# Values estimated by a neural network for possibly hypothetical materials

ML-HSE06+SOC run on In0.3125Ga0.6875As0.375Sb0.625/In0.3125Al0.6875As0.5Sb0.5 interface, pseudomorphic on InAs(001) (remark: this method failed a lab check) finished: conduction band step from In0.3125Ga0.6875As0.375Sb0.625 to In0.3125Al0.6875As0.5Sb0.5 = 0.6 eV
ML-r2SCAN run on amorphous SiO2-BaO-Al2O3 (25.6 mol% BaO and 2.6 mol% Al2O3, balance SiO2) (remark: a learned potential made the glass) finished: static dielectric constant ε_0 = 7.2
ML-r2SCAN run on BaNiH4 in Cmcm finished: ΔE_f = -0.4 eV per atom
ML-r2SCAN run on SrPd4Si2 in Cmmm, (041) surface finished: workfunction = 3.7 eV
ML-r2SCAN with HSE06's shift run on amorphous SiO2-B2O3-CaO-ZrO2 (22.3 mol% CaO, 12.3 mol% ZrO2 and 11.7 mol% B2O3, balance SiO2) (remark: a learned potential made the glass; this method failed a lab check) finished: estimated Tauc optical gap = 6.0 eV
ML-HSE06 run on Na4Mn2Ge6O7 in P2_1/m, fluorine dopant on an oxygen site (FO) (remark: further charges may be stable) finished: (+/0) charge transition level above the VBM = 0.9 eV
ML-r2SCAN+rVV10 run on amorphous Pb72Al28 oxide (remark: a learned potential made the glass) finished: E = 39 GPa
ML-HSE06 run on CuGaAl2O5 in P3m1 finished: estimated bandgap = 3.0 eV